Machine-learning estimates, not calculations

crystal	method	remark	W$_{sep}$ [J/m^2]
P4/mmm MnIr(110) on P63/mmc Hf(0001)	ML-predicted r2SCAN+rVV10	-	4.88
cubic ZnS(110)/cubic SnTe(110)	ML-predicted r2SCAN+rVV10	-	0.33
P-3m1 ZrS2(0001) on Fm-3m Na2Se(111)	ML-predicted r2SCAN+rVV10	-	0.3
hexagonal NbB$_{2}$(0001)/orthorhombic Si$_{2}$N$_{2}$O(100)	ML-predicted r2SCAN+rVV10	this method failed a lab check: work of separation	3.49
cubic Ir(110)/orthorhombic Pd$_{3}$B(001)	ML-predicted r2SCAN+rVV10	-	4.1
cubic TiRu(110)/cubic TiW(111) [bcc (111)]	ML-predicted r2SCAN+rVV10	-	4.35
hexagonal YGa$_{2}$(0001)/trigonal BiPO$_{4}$(10$\bar{1}$0)	ML-predicted r2SCAN+rVV10	this method failed a lab check: work of separation	2.53
orthorhombic ScSi(010)/hexagonal MoN(10$\bar{1}$1)	ML-predicted r2SCAN+rVV10	-	2.69
Fm-3m Cu(110) on R-3m NaScO2(0001)	ML-predicted r2SCAN+rVV10	this method failed a lab check: work of separation	0.59
cubic ScPd$_{3}$(100)/cubic GaP(100)	ML-predicted r2SCAN+rVV10	this method failed a lab check: work of separation	3.05
cubic CoSi$_{2}$(111)/palmierite-type Sr$_{3}$V$_{2}$O$_{8}$(0001)	ML-predicted r2SCAN+rVV10	this method failed a lab check: work of separation	0.6
orthorhombic Nb$_{3}$B$_{4}$(001)/monoclinic Ta$_{2}$O$_{5}$(100)	ML-predicted r2SCAN+rVV10	this method failed a lab check: work of separation	2.45
α-Pt$_{2}$Si(101)/D03 Fe$_{3}$Si(111)	ML-predicted r2SCAN+rVV10	-	4.4
monoclinic Zn$_{2}$V$_{2}$O$_{7}$(111)/orthorhombic La$_{4}$O$_{4}$Se$_{3}$(110)	ML-predicted r2SCAN+rVV10	-	1.14
cubic LaZn(110)/orthorhombic Sc$_{2}$Se$_{3}$(001)	ML-predicted r2SCAN+rVV10	this method failed a lab check: work of separation	1.48
tetragonal TaMoN(001)/tetragonal CdGeAs$_{2}$(101)	ML-predicted r2SCAN+rVV10	this method failed a lab check: work of separation	0.64
tetragonal CoSn$_{2}$(110)/hexagonal K$_{3}$Bi(0001)	ML-predicted r2SCAN+rVV10	this method failed a lab check: work of separation	0.86
fcc Ag(100)/rhombohedral CsGeI$_{3}$(11$\bar{2}$0)	ML-predicted r2SCAN+rVV10	this method failed a lab check: work of separation	0.45
hexagonal Tm(0001)/trigonal Sc$_{2}$C(0001)	ML-predicted r2SCAN+rVV10	-	2.44
hexagonal Ti(0001)/hexagonal Ru(10$\bar{1}$0)	ML-predicted r2SCAN+rVV10	-	6.09
cubic CuBr(110)/rhombohedral BiAlO$_{3}$(11$\bar{2}$0)	ML-predicted r2SCAN+rVV10	-	0.77
Pt(001) on MoC(10−10) (tungsten carbide structure)	ML-predicted r2SCAN+rVV10	this method has passed no lab check, and failed one on pairs that react	4.73
Pnma PtSi(100) on Pm-3m Pd3Sn(100)	ML-predicted r2SCAN+rVV10	-	3.65
Pm-3m TlCl(110) on Pbcn MgTe2O5(001)	ML-predicted r2SCAN+rVV10	-	0.29